According to ML-r²SCAN, the (110) facet of BeAlSiYN4 (space group I-4, No. 82) has a VBM depth below vacuum of 4.6 eV. At the ML-r2SCAN+U level, Ag6NiF12 (space group R-3) shows a formation energy from the elements of -1.5 eV/atom.